Machine-learning estimates, not calculations

compound  system  functional  E_B (neutral) [eV]
monoclinic HfO2  complex of W substituting for Hf and interstitial Na  ML-predicted HSE06  1.14